Estimates, from a fitted model

For each compound: ML-estimated Debye temperature [K]; ML-estimated volume per atom V₀ [Å³]; ML-estimated total thermal conductivity [W/mK]
TbPtSi3 (terbium platinum silicide) (I4mm), 365 17.30 19.9
intermetallic Sc3Pd, 262 21.4 2.67
KMg2P2 (potassium magnesium phosphide), 383 23.3 3.95
intermetallic Fe0.68Ni0.32, 385 12.04 67
Pd14S9Pb2 (I4/m), 226 16.81 5.0
CaGa2P2 (calcium gallium phosphide), 393 21.1 6.9
intermetallic Ni0.06Pd0.94, 282 14.62 67
Tl3SiAg17S12, 143 21.0 0.193
ScIn5Rh (P4/mmm), 253 21.4 48.8
intermetallic BaZr5Pd2, 222 23.2 4.73
Ba5Cd2Ta4O2 (barium cadmium tantalum oxide), 177 26.5 1.18
Ca2ZnSb2, 255 28.0 1.44
intermetallic NdZnAl3, 399 19.51 27.1
intermetallic InMg2, 230 22.8 59
Nb15Tl2S19 (niobium thallium sulfide), 303 18.64 2.08
intermetallic YIn2, 230 25.2 16.1
Ge3IrPt, 259 16.59 10.6
La0.1Gd0.9Li0.4Te2 (lanthanum gadolinium lithium telluride), 182 29.8 1.31
BaRu2Sb2 (barium ruthenium antimonide), 236 24.0 14.1
LuCuP2 (lutetium copper phosphide), 303 16.38 23.1
Au0.1Pd0.9Se2 (gold palladium selenide), 203 21.2 4.83
CaGe2(AlO4)2, 456 13.59 2.95
intermetallic ZnSn, 204 21.8 64
HfNiSi, 437 14.60 7.5